Output of a DFT surrogate for materials that may not exist (not calculations)

ML-r²SCAN gives the (100) surface of NaBSe3 in P21/c an ionization potential of 5.00 eV.